# Output of a DFT surrogate for materials that may not exist

We ran ML-HSE06 + SOC on the In0.125Al0.8125Ga0.0625P/Al0.25Ga0.75As0.25Sb0.75 interface, pseudomorphic on AlSb(110) (remark: this method failed a lab check) and found that its CBM of Al0.25Ga0.75As0.25Sb0.75 relative to In0.125Al0.8125Ga0.0625P is 0.40 eV.

We ran ML-HSE06 + SOC on the InxGa1−xAs (x = 0.9375)/In0.375Al0.625As0.125Sb0.875 interface, pseudomorphic on GaSb(001) (remark: this method failed a lab check) and found that its CBM of In0.375Al0.625As0.125Sb0.875 relative to In0.9375Ga0.0625As is 1.35 eV.

We ran ML-HSE06 + SOC on the InxGa1−xAs (x = 0.0625)/In0.5625Ga0.4375As0.1875P0.8125 interface, pseudomorphic on GaAs(001) (remark: this method failed a lab check) and found that its CBM of In0.5625Ga0.4375As0.1875P0.8125 relative to In0.0625Ga0.9375As is 0.09 eV.

We ran ML-HSE06 + SOC on the GaSb/GaAs1−xSbx (x = 0.9375) interface, pseudomorphic on GaSb(110) (remark: this method failed a lab check) and found that its CBM of GaAs0.0625Sb0.9375 relative to GaSb is -0.13 eV.